crystal	symmetry	case	functional	remark	result
GaPSe$_4$ (001)	P$\bar{4}$2c, No. 112	from the bulk band edges	ML-r2SCAN+rVV10	-	ionization potential (IP) 5.82 eV
Rh(111) on MgTiO3(10−14) (ilmenite structure)	-	-	ML-r2SCAN+rVV10	this method failed a lab check	interfacial work of separation 1.26 J/m2
Ac$_3$MgNb$_5$Bi$_2$O$_{21}$	P2/c, No. 13	O vacancy migration, ion charge: -2, path: the easiest	ML-r2SCAN on a learned potential's paths	-	migration barrier 0.74 eV
Na$_3$Fe$_2$SiMo	Fm$\bar{3}$m, No. 225	-	ML-DFT (r2SCAN)	-	E$_f$ 0.26 eV/atom
PtPdS$_3$	R$\bar{3}$m, No. 166	-	ML-r2SCAN+rVV10	-	shear modulus G 27.2 GPa
Ag$_2$BeSnS$_4$	I$\bar{4}$, No. 82	$\mathrm{Sb_{Sn}}$	ML-hybrid DFT (HSE06)	further charges may be stable	ε(+1/0) − E$_v$ 1.25 eV
Eu$_4$Ir	I4$_1$/amd, No. 141	-	ML-DFT (r2SCAN)	-	plasma frequency 1.59 eV
NiCl$_2$ (nickel chloride)	R$\bar{3}$m, No. 166	-	ML-r2SCAN+U+rVV10	without LO-TO splitting	highest Γ-point phonon frequency 288 cm-1